Surrogate-model predictions

| formula | symmetry | case | functional | result |
|---|---|---|---|---|
| WS2 | P63/mmc | Lu migration by the interstitial mechanism, bulk 2H, charge +3 | ML-estimated r2SCAN | migration barrier 1.52 eV |
| zinc-blende ZnSe | - | Si atom at an interstitial site [+1] | ML-r2SCAN | long-range migration barrier 0.68 eV |
| Si | - | Cr atom at an interstitial site, q = +3, diamond-cubic | estimated r2SCAN | energy barrier for diffusion (excluding formation) 1.29 eV |
| ZrO2 | P42/nmc | migration of interstitial Ta, tetragonal, charge +4 | surrogate r2SCAN | activation energy for migration 2.58 eV |